Surrogate-model predictions for possibly hypothetical materials.

With ML-HSE06 + SOC, we obtain for the In0.3125Al0.6875As0.25P0.75/AlP heterojunction on a (001) GaAs substrate (remark: this method failed a lab check) a VBO (In0.3125Al0.6875As0.25P0.75 relative to AlP) of 0.21 eV. With ML-HSE06 + SOC, we obtain for the HgMgS (31.25% Hg)/In0.1875Al0.3125Ga0.5As heterojunction on a (001) Al0.75Ga0.25As substrate (remark: this method failed a lab check) a VBO (Hg0.3125Mg0.6875S relative to In0.1875Al0.3125Ga0.5As) of -1.54 eV. Calculations on the Hg0.0625Mg0.9375S0.375Se0.625/Hg0.0625Cd0.375Mg0.5625S heterojunction on a (001) MgSe0.875Te0.125 substrate with ML-HSE06 + SOC (remark: this method failed a lab check) yield a VBO (Hg0.0625Mg0.9375S0.375Se0.625 relative to Hg0.0625Cd0.375Mg0.5625S) of 0.07 eV. With ML-HSE06 + SOC, we obtain for the Ge/Si0.21875Ge0.6875Sn0.09375 heterojunction on a (001) GaAs substrate (remark: this method failed a lab check) a VBO (Ge relative to Si0.21875Ge0.6875Sn0.09375) of -0.01 eV.